Estimated by a model fitted to DFT

{"compound": "α-Ti3SiC2(0001) on a hexagonal MoSe2(0001) substrate", "method": "estimated r²SCAN+rVV10", "remark": "this method failed a lab check: work of separation", "work of interfacial separation [J m-2]": 2.08}
{"compound": "Fm-3m Ag(110) on P63/mcm Hf5Si3(10-11)", "method": "estimated r²SCAN+rVV10", "work of interfacial separation [J m-2]": 2.77}
{"compound": "trigonal BaMg2Sb2(0001) on a high-temperature BaGeO3(001) substrate", "method": "estimated r²SCAN+rVV10", "work of interfacial separation [J m-2]": 0.78}
{"compound": "scheelite ZrGeO4(001) on a tetragonal BaS3(001) substrate", "method": "estimated r²SCAN+rVV10", "work of interfacial separation [J m-2]": 0.52}
{"compound": "MAX-phase Ti2GaN(0001) on a tetragonal Zr5Te4(100) substrate", "method": "estimated r²SCAN+rVV10", "work of interfacial separation [J m-2]": 2.02}
{"compound": "hexagonal Nb5N6(0001) on a cubic Ir(111) substrate", "method": "estimated r²SCAN+rVV10", "work of interfacial separation [J m-2]": 2.89}
{"compound": "cubic Fe4N(110) on a cubic LaAlO3(110) substrate", "method": "estimated r²SCAN+rVV10", "remark": "this method failed a lab check: work of separation", "work of interfacial separation [J m-2]": 2.24}
{"compound": "SrMoO4(112) (scheelite structure) covered by In(101)", "method": "estimated r²SCAN+rVV10", "remark": "this method failed a lab check: a work of adhesion's change between two substrates", "work of separation (WoS) [J m-2]": 0.48}